Output of a DFT surrogate for known or invented materials.

tin(IV) fluoride(111) slab in Fdd2, #43, from the bulk band edges
functional: ML-DFT-HSE06
ionization potential: 12.06 eV

K2HfI4 in Pbam, (011) surface, from the bulk band edges
functional: ML-DFT-HSE06
ionization potential: 3.64 eV

Sr<sub>3</sub>Co<sub>2</sub>WO<sub>9</sub>(001) slab in P-1, #2, from the bulk band edges
functional: ML-DFT-r2SCAN
ionization potential: 4.56 eV

CuSc<sub>4</sub>Nb<sub>5</sub>O<sub>20</sub>(111) slab in P2/c, #13, from the bulk band edges
functional: ML-DFT-r2SCAN
ionization potential: 7.10 eV

Ba<sub>6</sub>PoRuBr<sub>9</sub>N<sub>3</sub>(011) slab in P-1, #2, from the bulk band edges
functional: ML-r²SCAN+rVV10
ionization potential: 4.42 eV

LiBi<sub>3</sub>S<sub>5</sub>(201) slab in C2/m, #12, from the bulk band edges
functional: ML-DFT-HSE06
ionization potential: 5.57 eV

double perovskite Sr<sub>2</sub>SmSbO<sub>6</sub>(11-2) slab, from the bulk band edges
functional: ML-DFT-HSE06
remark: 4f levels left out
ionization potential: 7.07 eV

Tl2Au2F2Se6 in C2/m, (010) surface, from the bulk band edges
functional: ML-r²SCAN+rVV10
ionization potential: 5.28 eV

Mg<sub>2</sub>BN<sub>2</sub>F(001) slab in Pnma, #62, from the bulk band edges
functional: ML-DFT-HSE06
ionization potential: 6.10 eV

La<sub>2</sub>AlN<sub>3</sub>(010) slab in C2/c, #15, from the bulk band edges
functional: ML-DFT-HSE06
ionization potential: 2.60 eV

C<sub>6</sub>H<sub>6</sub>CuN<sub>8</sub>O<sub>4</sub>(10-2) slab in P2<sub>1</sub>/c, #14, from the bulk band edges
functional: ML-DFT-HSE06
ionization potential: 7.42 eV

(01-1) triclinic RaSnF6 surface in P-1, from the bulk band edges
functional: ML-r²SCAN+U
ionization potential: 9.74 eV

CuGaO2 in R-3m, (01-15) surface, from the bulk band edges
functional: ML-DFT-HSE06
ionization potential: 5.45 eV

Ca<sub>4</sub>TeSe<sub>3</sub>(11-20) slab in R3m, #160, from the bulk band edges
functional: ML-r²SCAN+rVV10
ionization potential: 5.13 eV

AgIrF5 in C2/c, (11-1) surface, from the bulk band edges
functional: ML-DFT-r2SCAN
ionization potential: 6.89 eV

barium titanate(131) slab in Cmcm, #63, from the bulk band edges
functional: ML-DFT-HSE06
ionization potential: 7.04 eV

RbNpO<sub>3</sub>(221) slab in Pm-3m, #221, from the bulk band edges
functional: ML-DFT-r2SCAN
ionization potential: 4.25 eV

MnCrN<sub>2</sub>O<sub>2</sub>(001) slab in C2/m, #12, from the bulk band edges
functional: ML-r²SCAN+U+rVV10
ionization potential: 6.89 eV

LiCd2AlSe4 in I-42m, (110) surface, from the bulk band edges
functional: ML-r²SCAN+rVV10
ionization potential: 6.28 eV

Y<sub>2</sub>Zn<sub>2</sub>In<sub>3</sub>AsSe<sub>8</sub>(001) slab in P1, #1, from the bulk band edges
functional: ML-DFT-HSE06
ionization potential: 6.12 eV

antimony telluride(100) slab in Pnma, #62, from the bulk band edges
functional: ML-r²SCAN+rVV10
ionization potential: 4.83 eV

SrMg<sub>2</sub>As<sub>2</sub>(10-12) slab in P-3m1, #164, from the bulk band edges
functional: ML-DFT-HSE06
ionization potential: 4.20 eV

(001) monoclinic HfNbO3N surface in P2_1, from the bulk band edges
functional: ML-DFT-HSE06
ionization potential: 8.05 eV

InTaO<sub>3</sub>(21-34) slab in R-3, #148, from the bulk band edges
functional: ML-DFT-HSE06
ionization potential: 4.78 eV

SbH<sub>4</sub>PO<sub>4</sub>F<sub>6</sub>(11-1) slab in C2/c, #15, from the bulk band edges
functional: ML-r²SCAN+rVV10
ionization potential: 9.15 eV

BaAl<sub>2</sub>Se<sub>4</sub>(112) slab in I-4, #82, from the bulk band edges
functional: ML-DFT-HSE06
ionization potential: 6.76 eV

ErNbO4 in I41/amd, (100) surface, from the bulk band edges
functional: ML-DFT-r2SCAN
remark: 4f levels left out
ionization potential: 8.13 eV

Ba2ZnP2 in Ibam, (011) surface, from the bulk band edges
functional: ML-r²SCAN+rVV10
ionization potential: 3.33 eV

Rb<sub>2</sub>Co(H<sub>2</sub>P<sub>2</sub>O<sub>7</sub>)<sub>2</sub>·2H<sub>2</sub>O(001) slab in P-1, #2, from the bulk band edges
functional: ML-DFT-HSE06
ionization potential: 6.99 eV

Lu2CrF8 in P21, (001) surface, from the bulk band edges
functional: ML-DFT-HSE06
ionization potential: 6.67 eV

Sn<sub>2</sub>NdSbO<sub>6</sub>(10-1) slab in P2<sub>1</sub>/c, #14, from the bulk band edges
functional: ML-DFT-HSE06
remark: 4f levels left out
ionization potential: 5.36 eV

Ba3Y2Se6 in C2/m, (001) surface, from the bulk band edges
functional: ML-r²SCAN+rVV10
ionization potential: 3.02 eV